# ML estimates for real and hypothetical materials (not simulated directly)

U<sub>3</sub>ZnNa<sub>4</sub>N<sub>8</sub> [R-3m, rhombohedral]
functional: ML-HSE
predicted E<sub>g</sub>: 2.36 eV

Fe<sub>3</sub>MnTe<sub>3</sub>C<sub>4</sub>Se [P2<sub>1</sub>3, cubic]
functional: ML-r²SCAN+rVV10
modulus of rigidity (G): 45.3 GPa

SnIn<sub>2</sub>ZnAs<sub>3</sub>P [R3m, rhombohedral]
functional: ML-DD-r²SCANH with spin-orbit coupling
predicted E<sub>g</sub>: 0.41 eV

In<sub>0.25</sub>Ga<sub>0.75</sub>As<sub>0.3125</sub>Sb<sub>0.6875</sub>/In<sub>0.75</sub>Al<sub>0.25</sub>P heterojunction on InAs(001)
functional: ML-HSE06+SOC
remark: this method failed a lab check
conduction band offset (In<sub>0.75</sub>Al<sub>0.25</sub>P relative to In<sub>0.25</sub>Ga<sub>0.75</sub>As<sub>0.3125</sub>Sb<sub>0.6875</sub>): 0.22 eV

Hf [P6<sub>3</sub>/mmc, hexagonal], Sc as a dilute alloying solute
functional: ML-r²SCAN
solution energy referenced to the solute's elemental chemical potential: 0.02 eV

largely disordered TaSb/a-ZrO<sub>2</sub> gate stack
functional: ML-r²SCAN
remark: a learned potential made the glass
unrelaxed W<sub>sep</sub>: 0.90 J/m^2

Ca<sub>3</sub>FeSi<sub>2</sub>NiMoO<sub>12</sub> [Pmc2<sub>1</sub>, orthorhombic]
functional: ML-r²SCAN+U and HSE06
high-frequency relative permittivity: 3.54

CsPbCl<sub>3</sub> (110) covered by Rb<sub>2</sub>S<sub>5</sub> (001)
functional: ML-r²SCAN+rVV10 with HSE06 band edges
valence band offset (Rb<sub>2</sub>S<sub>5</sub> relative to CsPbCl<sub>3</sub>): -0.34 eV

MgIrO4 [P2/c]
functional: ML-PBEsol+U
total (electronic + ionic) dielectric constant: 22.2

Zn<sub>2</sub>SnO<sub>4</sub> (001) [spinel (100)] with a MgSe (100) overlayer
functional: ML-r²SCAN+rVV10
remark: this method failed a lab check
work of interfacial separation: 1.26 J/m^2

SrHf<sub>0.25</sub>Ge<sub>0.75</sub>O<sub>3</sub>/PbSn<sub>0.25</sub>Ti<sub>0.75</sub>O<sub>3</sub> heterojunction on SrTiO<sub>3</sub>(001)
functional: an ML model of a dielectric-dependent hybrid+SOC
remark: this method failed a lab check
valence band offset (SrHf<sub>0.25</sub>Ge<sub>0.75</sub>O<sub>3</sub> relative to PbSn<sub>0.25</sub>Ti<sub>0.75</sub>O<sub>3</sub>): -1.13 eV

Cs4IBr3 [Cmmm]
functional: ML-r²SCAN+rVV10
effective mass of electrons: 0.39 mₑ

melt-quenched amorphous Sb–Te (19 at.% Sb and 81 at.% Te)
functional: ML-r²SCAN+D3
remark: a learned potential made the glass
predicted E<sub>g</sub> (without band tails): 0.85 eV

AuCuK<sub>4</sub>Sb<sub>2</sub> [C2/m, monoclinic]
functional: ML-r²SCAN+rVV10
remark: without LO-TO splitting
highest phonon wavenumber at q = 0 (without LO–TO splitting): 225 cm⁻¹

amorphous Zn64Hf22Ti14 oxide
functional: ML-r²SCAN+rVV10
remark: a learned potential made the glass
Young's modulus of elasticity: 107 GPa

monolayer α-In<sub>2</sub>Se<sub>3</sub> (octahedral In down) in contact with MoSi<sub>2</sub> (110)
functional: ML-r²SCAN+rVV10
unrelaxed work of adhesion: 1.24 J/m^2

Bi(0001) on C-ended Ti3AlC(111) (antiperovskite structure)
functional: ML-r²SCAN+rVV10
remark: this method failed a lab check
work of separation (WoS): 1.26 J/m^2

GaRh<sub>8</sub> [I4/mmm, tetragonal]
functional: ML-r²SCAN
plasma energy: 4.61 eV

TiN (100) contact to InGaSb<sub>2</sub> (112) [zincblende (110)]
functional: ML-r²SCAN+rVV10 with HSE06 band edges
remark: this method failed a lab check
electron Schottky barrier: 0.19 eV

MgLi<sub>2</sub>Si [P-43m, cubic], Sc at the Mg position (Sc<sub>Mg</sub>)
functional: ML-DD-RSH-CAM
remark: further charges may be stable
(+/0) CTL above the VBM: 0.37 eV

WAgNaO<sub>4</sub> [Pnma, orthorhombic]
functional: ML-r²SCAN
effective mass of electrons: 0.70 mₑ

Li2TaNi2PO8 [Pnma]
functional: ML-r²SCAN+U
modulus of rigidity (G): 69 GPa

In<sub>0.25</sub>Al<sub>0.1875</sub>Ga<sub>0.5625</sub>P/MgS<sub>0.8125</sub>Se<sub>0.125</sub>Te<sub>0.0625</sub> heterojunction on GaP<sub>0.625</sub>Sb<sub>0.375</sub>(001)
functional: ML-HSE06+SOC
remark: this method failed a lab check
valence band offset (In<sub>0.25</sub>Al<sub>0.1875</sub>Ga<sub>0.5625</sub>P relative to MgS<sub>0.8125</sub>Se<sub>0.125</sub>Te<sub>0.0625</sub>): 1.25 eV

AuZn/Si (110) Schottky junction
functional: ML-r²SCAN
interface energy E<sub>int</sub>: 0.77 J/m^2

PaKAsO<sub>4</sub> [Imma, orthorhombic]
functional: ML-HSE
predicted E<sub>g</sub>: 2.22 eV

Y<sub>2</sub>Ge<sub>2</sub>O<sub>7</sub> (001) covered by MgCl<sub>2</sub> (0001)
functional: ML-r²SCAN+rVV10 with HSE06 band edges
valence band offset (MgCl<sub>2</sub> relative to Y<sub>2</sub>Ge<sub>2</sub>O<sub>7</sub>): -1.32 eV

Sc4Ir7Ge6 [Im-3m]
functional: ML-r²SCAN
orientation-averaged linear expansion coefficient α(300 K): 8.6 ×10⁻⁶ K⁻¹

IrSbSe [Pca21], neutral Se vacancy, Se-rich
functional: ML-r²SCAN+rVV10
formation energy: 3.98 eV

amorphous Al0.5Si0.5O1.27N0.32 on GaSb
functional: ML-r²SCAN with hybrid band edges
remark: a learned potential made the glass; this method failed a lab check
CBO (Al<sub>0.5</sub>Si<sub>0.5</sub>O<sub>1.27</sub>N<sub>0.32</sub> relative to GaSb): 3.00 eV

SrPd4As2 [P42/mnm], (211) surface
functional: ML-RPBE
oxygen adsorption energy calculated with the RPBE functional: 0.61 eV

Cu<sub>3</sub>Y<sub>2</sub>TlS<sub>5</sub> [Cmcm, orthorhombic]
functional: ML-r²SCAN
high-frequency relative permittivity: 7.94

melt-quenched amorphous aluminum zirconium oxide (Zr/(Al+Zr) = 0.07)
functional: ML-r²SCAN
remark: a learned potential made the glass
low-frequency dielectric constant: 9.5